compound; method; remark; energy of formation per atom [eV atom⁻¹]
amorphous Ge90La10 oxynitride with 11% N; ML-r2SCAN; a learned potential made the glass; -2.0
a-As29Te71; ML-r²SCAN+D3; a learned potential made the glass; 0.1
amorphous 58.7Al2O3·17.5MgO·14.3SrO·9.5SiO2; ML-r2SCAN; a learned potential made the glass; -3.1
a-Ge37As6Sb8Te24Se25; ML-r²SCAN+D3; a learned potential made the glass; 0.0
a-Si23Te40Se37; ML-r²SCAN+D3; a learned potential made the glass; -0.1
a-Ga16Te75S9; ML-r²SCAN+D3; a learned potential made the glass; -0.1
amorphous Si18As6Se76; ML-r²SCAN+D3; a learned potential made the glass; -0.2
a-Si0.95Sc0.05O1.202N0.515; ML-r2SCAN; a learned potential made the glass; -2.3
amorphous Ga68Al32 oxide; ML-r2SCAN; a learned potential made the glass; -2.5
a-Si0.7La0.22Sr0.08O1.021N0.526; ML-r2SCAN; a learned potential made the glass; -2.5
amorphous As77La23 oxynitride with 40% N; ML-r2SCAN; a learned potential made the glass; -1.6
amorphous 85.1SiO2·9.8Ta2O5·5.2Al2O3; ML-r2SCAN; a learned potential made the glass; -2.9
amorphous 35Al2O3·31.7Ta2O5·33.3SiO2; ML-r2SCAN; a learned potential made the glass; -3.0
amorphous 95.3SiO2·4.7La2O3; ML-r2SCAN; a learned potential made the glass; -3.0
amorphous Sb18Si11Te61Se10; ML-r²SCAN+D3; a learned potential made the glass; 0.0
amorphous 47.8SrO·43.5SiO2·8.7Ta2O5; ML-r2SCAN; a learned potential made the glass; -3.1
amorphous 22.9Al2O3·38.2SiO2·34.4MgO·4.5Ta2O5; ML-r2SCAN; a learned potential made the glass; -3.0
a-Si0.48Al0.42La0.1O1.421N0.212; ML-r2SCAN; a learned potential made the glass; -2.8
amorphous Ge36Te38Se26; ML-r²SCAN+D3; a learned potential made the glass; 0.0
amorphous Si55Y28Al17 oxynitride with 12% N; ML-r2SCAN; a learned potential made the glass; -3.0
a-Ge17As6Sb19S58; ML-r²SCAN+D3; a learned potential made the glass; -0.2
a-Sc66Te34; ML-r²SCAN+D3; a learned potential made the glass; -1.5
a-As12Sb33Te55; ML-r²SCAN+D3; a learned potential made the glass; 0.0
amorphous As12Sb4Te84; ML-r²SCAN+D3; a learned potential made the glass; 0.1